Rough figures, taken from calculations and perturbed at random.

Evaluating the conduction-band offset (film minus the substrate) for P-3m1 Ge2Sb2Te5(0001) on P-3m1 BaMg2Sb2(0001) with approximate r²SCAN+rVV10 with HSE06 band edges gives about -1.52 eV.
If you need the conduction-band offset (film minus the substrate) for the tetragonal LaCuOS (001)/orthorhombic SrHfO3 (010) interface, approximate r²SCAN+rVV10 with HSE06 band edges gives -1.1 eV.
With the approximate r²SCAN+rVV10 with HSE06 band edges functional, the conduction-band offset (film minus the substrate) for the tetragonal InGaAs2 (100) [zincblende (110)]/cubic MgRh2O4 (110) interface works out to about -0.88 eV.
In approximate r²SCAN+rVV10 with HSE06 band edges, the conduction-band offset (film minus the substrate) associated with the rhombohedral MgPSe3 (0001)/monoclinic ZnSiO3 (100) interface is -2.24 eV.
System: Fd-3m Ge(110) on Cmcm BaCu4S3(011); functional: approximate r²SCAN+rVV10 with HSE06 band edges; conduction-band offset (film minus the substrate): about 0.4 eV.
As for the cubic ZrO2 (111)/rhombohedral RbLuS2 (0001) interface, the conduction-band offset (film minus the substrate) with approximate r²SCAN+rVV10 with HSE06 band edges comes out at -2.32 eV.
In the approximate r²SCAN+rVV10 with HSE06 band edges description of the cubic Si (110)/orthorhombic MoO3 (100) interface, the conduction-band offset (film minus the substrate) is 0.35 eV.
Evaluating the conduction-band offset (film minus the substrate) for the tetragonal AgIn5Se8 (001)/cubic Si (100) interface with approximate r²SCAN+rVV10 with HSE06 band edges gives about -0.22 eV.
Turning to Immm RbO(011) on P-1 In4Sn3O12(001), the approximate r²SCAN+rVV10 with HSE06 band edges conduction-band offset (film minus the substrate) amounts to about 3.8 eV.
Here the conduction-band offset (film minus the substrate) for the orthorhombic Au2O3 (010)/cubic RbCaF3 (110) interface is given by approximate r²SCAN+rVV10 with HSE06 band edges as about -2.77 eV.
We consider F-43m InAs(100) on I-4 ZnGa2Te4(100), for which the approximate r²SCAN+rVV10 with HSE06 band edges conduction-band offset (film minus the substrate) is -1.44 eV.
For the rhombohedral GeSb2Te4 (0001)/cubic LaP (100) interface, approximate r²SCAN+rVV10 with HSE06 band edges gives the conduction-band offset (film minus the substrate) as -0.14 eV.
If you need the conduction-band offset (film minus the substrate) for the rhombohedral InSe (0001)/trigonal SrMg2As2 (0001) interface, approximate r²SCAN+rVV10 with HSE06 band edges gives about -1.99 eV.
The value we adopt for the approximate r²SCAN+rVV10 with HSE06 band edges conduction-band offset (film minus the substrate) of the cubic MgO (100)/cubic GaAs (110) interface is about 4.36 eV.
In approximate r²SCAN+rVV10 with HSE06 band edges, the conduction-band offset (film minus the substrate) associated with the rhombohedral RbDyO2 (10-14)/rhombohedral Bi2Te3 (0001) interface (remark: 4f levels left out) is 5.0 eV.
When the orthorhombic ZnAs (010)/cubic SrTiO3 (110) interface is treated with approximate r²SCAN+rVV10 with HSE06 band edges, the conduction-band offset (film minus the substrate) is about 0.51 eV.
If approximate r²SCAN+rVV10 with HSE06 band edges is used for the cubic BAs (110)/tetragonal InGaAs2 (112) [zincblende (110)] interface, the resulting conduction-band offset (film minus the substrate) is 1.59 eV.
